Surrogate-model predictions

{"compound": "zinc-blende AlAs", "space_group": "F-43m", "system": "Ta on Al's site next to a vacancy of Al", "method": "surrogate HSE06 hybrid DFT", "remark": "shallow levels aren't counted", "transition level above valence band (+1/0) [eV]": 0.58}
{"compound": "HfZrO4", "space_group": "Pc", "system": "P on Hf's site next to a vacancy of O, an ordered alloy", "method": "surrogate HSE06 hybrid DFT", "binding energy (positive if they attract) (P_Hf(+1) + v_O(0) → P_Hf–v_O(+1)) [eV]": 1.07}
{"compound": "alpha-quartz SiO2", "space_group": "P3221", "system": "Mg on Si's site next to interstitial O", "method": "ML-predicted HSE06 hybrid DFT", "remark": "shallow levels aren't counted", "transition level above valence band (+1/0) [eV]": 1.37}
{"compound": "ferroelectric orthorhombic HfO2", "system": "P_O-Ti_Hf pair", "method": "estimated HSE06 hybrid DFT", "remark": "shallow levels aren't counted", "transition level above valence band (+1/-1) [eV]": 2.73}
{"compound": "HfSiO4", "space_group": "I41/amd", "system": "Ag migration by the interstitial mechanism, zircon-type, charge -1", "method": "estimated r2SCAN meta-GGA", "migration barrier [eV]": 0.22}
{"compound": "TeZn", "space_group": "F-43m, no. 216", "system": "Sn_i migration, zinc-blende, charge state +1", "method": "ML-estimated r2SCAN meta-GGA", "migration barrier [eV]": 0.88}
{"compound": "quartz-type GeO2", "system": "C_O-Mg_Ge pair", "method": "ML-estimated HSE06 hybrid DFT", "binding energy (positive if they attract) (C_O(0) + Mg_Ge(0) → C_O–Mg_Ge(0)) [eV]": 3.69}
{"compound": "diamond (C)", "system": "Pd_C-Cl_i pair", "method": "ML-HSE06 hybrid DFT", "binding energy (positive if they attract) (Pd_C(0) + Cl_i(+1) → Pd_C–Cl_i(+1)) [eV]": 2.37}